Rough figures, taken from calculations and perturbed at random

We ran approximate HSE06 hybrid DFT on the Lu_Hf-S_O associate in baddeleyite-type HfO2 (remark: a level of Lu_Hf–S_O may be missing) and found that its binding energy (isolated defects minus complex) for (Lu_Hf–S_O)[1-] formed from Lu_Hf[1-] + S_O[0] is 0.12 eV.
We ran approximate HSE06 hybrid DFT on the La_Zr-Ta_Hf associate in ordered Hf0.5Zr0.5O2 in Pc, no. 7 (atomically ordered alloy) (remark: the host may rearrange around La_Zr–Ta_Hf(+2); the host may rearrange around La_Zr(+1)) and found that its binding energy (isolated defects minus complex) for (La_Zr–Ta_Hf)[2+] formed from La_Zr[1+] + Ta_Hf[1+] is 0.25 eV.
We ran approximate HSE06 hybrid DFT on the As_Si-P_C associate in 4H-SiC (remark: As_Si–P_C(+2) can rearrange into a lower defect) and found that its binding energy (isolated defects minus complex) for (As_Si–P_C)[2+] formed from As_Si[1+] + P_C[1+] is -0.77 eV.
When the Si_Al-Ti_Al associate in w-AlN is calculated with approximate HSE06 hybrid DFT, the binding energy (isolated defects minus complex) for (Si_Al–Ti_Al)[2+] formed from Si_Al[1+] + Ti_Al[1+] is -0.53 eV.
When the As_N-V_N associate in hexagonal GaN is calculated with approximate HSE06 hybrid DFT, the binding energy (isolated defects minus complex) for (As_N–V_N)[1-] formed from As_N[0] + V_N[1-] is 1.05 eV.
We ran approximate HSE06 hybrid DFT on C on O's site next to C on O's site in β-Ga2O3 in C2/m and found that its binding energy (isolated defects minus complex) for neutral defects is 2.34 eV.
We ran approximate HSE06 hybrid DFT on Ca on Al's site next to Ge on Al's site in alpha-Al2O3 in R-3c and found that its binding energy (isolated defects minus complex) for Fermi energy at mid-gap is 0.85 eV.